Machine-learning estimates, not calculations

With ML-DFT-HSE06, we obtain for La migration by the vacancy mechanism in BeO (P63mc) (wurtzite, on Be's site, paired with a vacancy of Be, charge -1) a migration barrier of 2.61 eV. With ML-estimated DFT-r2SCAN, we obtain for Va<sub>O</sub>-mediated Si<sub>O</sub> diffusion in wurtzite ZnO (neutral) a migration barrier of 2.13 eV. With estimated DFT-r2SCAN, we obtain for Br diffusing interstitially in rhombohedral LiTaO<sub>3</sub> (-1 charge state) a migration barrier of 1.11 eV. With estimated DFT-r2SCAN, we obtain for Ni migration by the interstitial mechanism in SrTiO3 (I4/mcm) (tetragonal, charge +2) a migration barrier of 1.99 eV. With estimated DFT-r2SCAN, we obtain for W diffusing interstitially in tetragonal ZrO<sub>2</sub> (neutral) a migration barrier of 1.93 eV. With ML-DFT-r2SCAN, we obtain for O migration by the vacancy mechanism in SiC (P63mc) (4H, on Si's site, paired with a vacancy of Si, charge -1) a migration barrier of 6.48 eV. With estimated DFT-HSE06, we obtain for Va<sub>N</sub>-mediated Cl<sub>N</sub> diffusion in hexagonal BN (-1 charge state) a migration barrier of 5.78 eV. With ML-predicted DFT-r2SCAN, we obtain for Mo diffusing interstitially in corundum Al<sub>2</sub>O<sub>3</sub> (neutral) a migration barrier of 2.65 eV. With estimated DFT-r2SCAN, we obtain for Va<sub>S</sub>-mediated Te<sub>S</sub> diffusion in zinc-blende ZnS (+2 charge state) a migration barrier of 1.99 eV. With ML-estimated DFT-r2SCAN, we obtain for P diffusing interstitially in zinc-blende ZnTe (+3 charge state) a migration barrier of 1.21 eV. Calculations on Va<sub>O</sub>-mediated S<sub>O</sub> diffusion in zircon-type ZrSiO<sub>4</sub> (neutral) with estimated DFT-r2SCAN yield a migration barrier of 4.02 eV. Calculations on C migration by the vacancy mechanism in Ga2O3 (C2/m) (β-phase, on O's site, paired with a vacancy of O, charge -2) with ML-estimated DFT-HSE06 yield a migration barrier of 3.92 eV. Calculations on Au migration by the interstitial mechanism in BAs (F-43m) (zinc-blende, charge -1) with ML-predicted DFT-HSE06 yield a migration barrier of 1.31 eV. With ML-DFT-r2SCAN, we obtain for vanadium migration by the vacancy mechanism in Si (Fd-3m) (diamond-cubic, on Si's site, paired with a vacancy of Si, charge -1) a migration barrier of 1.67 eV. Calculations on Va<sub>O</sub>-mediated P<sub>O</sub> diffusion in bixbyite Y<sub>2</sub>O<sub>3</sub> (-1 charge state) with ML-predicted DFT-r2SCAN yield a migration barrier of 2.9 eV. With ML-predicted DFT-r2SCAN, we obtain for Br migration by the interstitial mechanism in HfO2 (P21/c) (monoclinic, charge +3) a migration barrier of 2.67 eV. With ML-predicted DFT-r2SCAN, we obtain for Va<sub>Rh</sub>-mediated Pt<sub>Rh</sub> diffusion in fcc Rh a migration barrier of 1.89 eV. Calculations on S diffusing interstitially in zinc-blende GaP (neutral) with ML-predicted DFT-HSE06 yield a migration barrier of 1 eV. With surrogate DFT-r2SCAN, we obtain for Va<sub>F</sub>-mediated O<sub>F</sub> diffusion in orthorhombic YF<sub>3</sub> (-2 charge state) a migration barrier of 1.4 eV. With ML-DFT-r2SCAN, we obtain for F migration by the interstitial mechanism in Si2N2O (Cmc21) (orthorhombic, charge +1) a migration barrier of 1.42 eV. Calculations on As migration by the vacancy mechanism in La2O3 (P-3m1) (hexagonal, on O's site, paired with a vacancy of O, charge +1) with estimated DFT-r2SCAN yield a migration barrier of 1.95 eV. With ML-DFT-r2SCAN, we obtain for Va<sub>Cu</sub>-mediated Sr<sub>Cu</sub> diffusion in fcc Cu a migration barrier of 1.2 eV. With ML-estimated DFT-r2SCAN, we obtain for Va<sub>Ni</sub>-mediated In<sub>Ni</sub> diffusion in orthorhombic NiSi a migration barrier of 2.59 eV. With ML-estimated DFT-r2SCAN, we obtain for Pd diffusing interstitially in bixbyite In<sub>2</sub>O<sub>3</sub> (neutral) a migration barrier of 0.83 eV. Calculations on Si migration by the interstitial mechanism in MoS2 (P63/mmc) (bulk 2H, charge +4) with ML-predicted DFT-HSE06 yield a migration barrier of 1.55 eV. Calculations on Va<sub>Sc</sub>-mediated Hf<sub>Sc</sub> diffusion in bixbyite Sc<sub>2</sub>O<sub>3</sub> (-2 charge state) with ML-DFT-r2SCAN yield a migration barrier of 3.22 eV. Calculations on Va<sub>Ge</sub>-mediated Fe<sub>Ge</sub> diffusion in rutile GeO<sub>2</sub> (-4 charge state) with surrogate DFT-r2SCAN yield a migration barrier of 2.68 eV. With ML-DFT-HSE06, we obtain for Fe migration by the vacancy mechanism in C (Fd-3m) (diamond-cubic, on C's site, paired with a vacancy of C, charge -2) a migration barrier of 7.62 eV. With ML-estimated DFT-r2SCAN, we obtain for S migration by the interstitial mechanism in GaSb (F-43m) (zinc-blende, charge +2) a migration barrier of 0.96 eV. With ML-DFT-r2SCAN, we obtain for Pt migration by the vacancy mechanism in ZrN (Fm-3m) (rock-salt, on N's site, paired with a vacancy of N) a migration barrier of 3.78 eV. With ML-estimated DFT-HSE06, we obtain for As diffusing interstitially in β-Si<sub>3</sub>N<sub>4</sub> (neutral) a migration barrier of 0.27 eV. With surrogate DFT-r2SCAN, we obtain for H migration by the interstitial mechanism in LaAlO3 (R-3c) (rhombohedral, charge -1) a migration barrier of 1.04 eV.